Estimates from a network trained on simulations for known or invented materials (not calculations)

Compound, Symmetry, Functional, Predicted smallest valence-to-conduction band separation at the same k-point [eV]
Na5LiCl6, C2/m, ML-r²SCAN, 6.1
BaLaPbAuS6, Cmcm, ML-HSE, 1.1
SrNiRuO6, No. 5, ML-r²SCAN+U, 0.4
Ag4SnSe4, No. 8, ML-r²SCAN, 0.2
K6SiNi9S14, P-1, ML-HSE, 2.5
KNaGdNbO5, No. 129, ML-r²SCAN, 3.6
C16H10BrNO3, P-1, ML-HSE, 3.0
BNO4, Cc, ML-HSE06+D3, 5.6
PbIn4Ca2Ti3O15, No. 161, ML-HSE, 3.9
ordered CdBr2.5Cl0.5, No. 6, ML-HSE, 3.1
Co2GaBiO6, No. 146, ML-r²SCAN, 1.3
Na3P3O9·6H2O, No. 2, ML-r²SCAN, 6.0